Estimates, from a fitted model

ML-estimated heat of formation [eV/at.]
Dy2OsTi | -0.29
N4SrZr12 | -1.01
As3N17Zr9 | -1.23
RhSi2 | -0.50
H2Se | -0.06
AlB | -0.12
BaPNb2 | -0.67
AgRbTe | -0.70
B2Ba | -0.17
Bi2Cl5GeRbS2 | -1.02
CdHf | -0.13
SnTe6Tl8 | -0.30
BaGe4Mo3Ni3O21 | -1.94
Pnma Ag2PtO3 | -0.39
Li3B3N | -0.59
Br5GaMg | -1.36
N2OTi2 | -2.05
BiI2 (Pnna, #52) | -0.34
BiS0.47Se0.53I | -0.38
Cu2Pt | -0.12
AlSc3 | -0.38
NSV | -0.83
F6GdNaRb2 | -3.58
Amm2 C2CoTm | -0.45
SnC4N6 | 0.39
NW3 | -0.15
Hf2Zr | -0.06
Cl4Cs3ILi2 | -2.11
MnO4Yb2 | -3.20
CoO4Yb2 | -2.99
GdMg5Pt | -0.41
ClF2NaO2 (Pca21, #29) | -1.03